Approximate values from a learned model for possibly hypothetical materials (not simulated directly)

We ran ML-r2SCAN on tetragonal FeCr₄MnTiAs₅ (space group I-4m2) and found that its stiffness coefficient c66 is 62 GPa. When orthorhombic PtRb₂S₂ (space group Immm) is calculated with ML-r2SCAN+rVV10, the stiffness coefficient c13 is 18 GPa. We ran ML-r2SCAN+rVV10 on a (30-1) slab of monoclinic ordered Cd₀.₅Zn₀.₅S₀.₇₅Se₀.₂₅ (space group C2) and found that its direction-averaged surface stress (tensile positive) is 0.2 N/m. We ran ML-r2SCAN on Ti3NiPd2Ga3 (space group P3m1) and found that its dip reflectivity R_dip is 49 %.